Surrogate-model predictions

{"formula": "B2 HoRh(110) on monoclinic MoO2(010)", "xc": "ML-estimated r2SCAN+rVV10", "separation work [J m-2]": 2.5}
{"formula": "cubic LaZn(110) on tetragonal FePt(101)", "xc": "ML-estimated r2SCAN+rVV10", "separation work [J m-2]": 3.1}
{"formula": "hexagonal Ru(10-11) on rhombohedral KLaO2(0001)", "xc": "ML-estimated r2SCAN+rVV10", "remark": "this method failed a lab check: work of separation", "separation work [J m-2]": 0.6}
{"formula": "monoclinic MoO2(10-1) on C40 TaGe2(10-11)", "xc": "ML-estimated r2SCAN+rVV10", "separation work [J m-2]": 1.6}
{"formula": "hexagonal Ti2AlC(0001) on hexagonal SrP(10-10)", "xc": "ML-estimated r2SCAN+rVV10", "remark": "this method failed a lab check: work of separation", "separation work [J m-2]": 2.5}
{"formula": "R-3m Ba3As2O8(0001) on R-3c Ga2O3(0001)", "xc": "ML-estimated r2SCAN+rVV10", "separation work [J m-2]": 1.3}
{"formula": "Im-3m Na(110) on P63mc MoN(11-20)", "xc": "ML-estimated r2SCAN+rVV10", "separation work [J m-2]": 1.4}
{"formula": "R-3c Ni3C(01-12) on P4/mmm TaRu(101)", "xc": "ML-estimated r2SCAN+rVV10", "separation work [J m-2]": 4.7}
{"formula": "hexagonal Co(0001) on orthorhombic AgCuS(110)", "xc": "ML-estimated r2SCAN+rVV10", "remark": "this method failed a lab check: work of separation", "separation work [J m-2]": 2}
{"formula": "cubic TiRu(100) on γ′-Cu3Al(001)", "xc": "ML-estimated r2SCAN+rVV10", "separation work [J m-2]": 3.8}
{"formula": "bcc Na(110) on cubic K2Se(111)", "xc": "ML-estimated r2SCAN+rVV10", "remark": "this method failed a lab check: work of separation", "separation work [J m-2]": 0.2}
{"formula": "tetragonal Pd4S(100) on hexagonal Nb2GaC(0001)", "xc": "ML-estimated r2SCAN+rVV10", "separation work [J m-2]": 4.9}
{"formula": "R-3m Pt2Te3(0001) on Cmcm CaAg(010)", "xc": "ML-estimated r2SCAN+rVV10", "separation work [J m-2]": 1.2}
{"formula": "Si3N4(0001) (α-silicon nitride structure) covered by Cu(111)", "xc": "ML-estimated r2SCAN+rVV10", "remark": "this method failed its lab check", "ideal work of separation (W_sep) [J m-2]": 1.7}
{"formula": "tetragonal NbP(001) on tetragonal BaS3(001)", "xc": "ML-estimated r2SCAN+rVV10", "remark": "this method failed a lab check: work of separation", "separation work [J m-2]": 2.8}
{"formula": "pyrochlore Ca2Nb2O7(110) on orthorhombic Sr3GeO(100)", "xc": "ML-estimated r2SCAN+rVV10", "separation work [J m-2]": 1.3}
{"formula": "fcc Pt(100) on cubic PbTe(110)", "xc": "ML-estimated r2SCAN+rVV10", "remark": "this method failed a lab check: work of separation", "separation work [J m-2]": 2.2}
{"formula": "P-3m1 MgBr2(0001) on F-43m GaN(110)", "xc": "ML-estimated r2SCAN+rVV10", "separation work [J m-2]": 0.3}
{"formula": "TiSi2(111) (C54 structure) covered by Ga(010)", "xc": "ML-estimated r2SCAN+rVV10", "remark": "this method has passed no lab check, and failed one on pairs that react", "ideal work of separation (W_sep) [J m-2]": 1.6}
{"formula": "SnO2(101) (rutile type) covered by Pt3Sn(111)", "xc": "ML-estimated r2SCAN+rVV10", "remark": "this method failed a lab check: a work of adhesion's change between two substrates", "ideal work of separation (W_sep) [J m-2]": 2}
{"formula": "hexagonal SrPd5(10-10) on β-BeO2H2(101)", "xc": "ML-estimated r2SCAN+rVV10", "remark": "this method failed a lab check: work of separation", "separation work [J m-2]": 0.6}
{"formula": "hexagonal Ru2B3(10-10) on cubic SrO(100)", "xc": "ML-estimated r2SCAN+rVV10", "remark": "this method failed a lab check: work of separation", "separation work [J m-2]": 1.2}
{"formula": "hexagonal MgB2(10-11) on β-WP2(021)", "xc": "ML-estimated r2SCAN+rVV10", "separation work [J m-2]": 1.8}
{"formula": "rutile IrO2(101) on trigonal HfTe2(0001)", "xc": "ML-estimated r2SCAN+rVV10", "separation work [J m-2]": 0.5}